Machine-learning estimates, not calculations

compound & case & theory & remark & transition level above valence band (0/-1) [eV] \\
\hline
zincite (zinc oxide) & vacancy-silver pair (V(Zn)–Ag(Zn)) & ML-predicted HSE06 & shallow levels aren't counted & 0.87 \\